Calculated results with some random noise added

Calculations on Hf on Ge's site next to Si on Ge's site in quartz-type GeO2 with approximate HSE06 yield a binding energy when E_F lies at the host's own trapped hole's level of 0.16 eV.

Calculations on Te at a site normally held by As and an empty Ga lattice site on neighbouring sites in CuAu-type InGaAs2 (an ordered alloy) with approximate HSE06 (remark: v_Ga can rearrange into a lower defect) yield a binding energy in the neutral charge state of 0.73 eV.

With approximate HSE06, we obtain for Mg on the Si sublattice adjacent to a single Ge atom replacing Si in low quartz (SiO2) a binding energy (positive if they attract) (Ge_Si(0) + Mg_Si(-1) → Ge_Si–Mg_Si(-1)) of 0.15 eV.

With approximate HSE06, we obtain for the Ti_Si-V_C pair in 4H-SiC [P63mc] a binding energy (positive if they attract) (Ti_Si(0) + v_C(+2) → Ti_Si–v_C(+2)) of 0.7 eV.